Learned estimates of DFT results:

| formula | space group | functional | interband ε2 (3 eV) |
|---|---|---|---|
| Hf2Cd7Hg7Te10S7 | P4/mmm | ML-r²SCAN | 7.74 |
| Ti4Ru3Pd | Pmmm | ML-r²SCAN | 27.5 |